# Approximate values from a learned model for materials that may not exist (not first-principles results)

We ran ML-r2SCAN on BaMnRhAs2 (barium manganese rhodium arsenide) (space group I-4m2, tetragonal) and found that its incompressibility is 64 GPa. We ran ML-r2SCAN on V3W2Si3 (vanadium tungsten silicide) (space group Ibam, orthorhombic) and found that its incompressibility is 236 GPa. When Sr3Cu4Zn4 (space group C2/m) is calculated with ML-r2SCAN, the incompressibility is 49.8 GPa. When Zn2In5Cu3Po5Sb5 (space group Cm) is calculated with ML-r2SCAN+rVV10, the incompressibility is 47.8 GPa. We ran ML-PBEsol on Ba3Zn4NiPd3Se (space group P-4m2, tetragonal) and found that its incompressibility is 56 GPa. When CaMgSi4 (calcium magnesium silicide) (space group Immm, orthorhombic) is calculated with ML-PBEsol, the incompressibility is 65 GPa. We ran ML-r2SCAN+rVV10 on Y3GaSe2 (yttrium gallium selenide) (space group Immm, orthorhombic) and found that its incompressibility is 74 GPa. We ran ML-r2SCAN on Ca2Au4ZnSi3 (space group P-4m2) and found that its incompressibility is 99 GPa. We ran ML-PBEsol on the Ba-Ta-Ti-W compound Ba2TaTi2W7 (space group Cm, monoclinic) and found that its incompressibility is 82 GPa. We ran ML-r2SCAN on CaLa12NiCN4 (space group P1) and found that its incompressibility is 36.9 GPa. When GeIr2S6 (space group P42/mnm) is calculated with ML-r2SCAN, the incompressibility is 136 GPa. We ran ML-r2SCAN on Hf10Ta6C15 (hafnium tantalum carbide) (space group Im-3m, cubic) and found that its incompressibility is 271 GPa. When Ti3Zn13In4 (space group Pmm2) is calculated with ML-PBEsol, the incompressibility is 96 GPa. When Sr2V3CrSnO10 (space group Fm-3m, cubic) is calculated with ML-r2SCAN+U, the incompressibility is 183 GPa. We ran ML-r2SCAN+rVV10 on Ru3Te5 (ruthenium telluride) (space group Cm, monoclinic) and found that its incompressibility is 90 GPa. When the Zr-Ta-Ga compound Zr2Ta3Ga4 (space group P2_1/c, monoclinic) is calculated with ML-r2SCAN, the incompressibility is 161 GPa.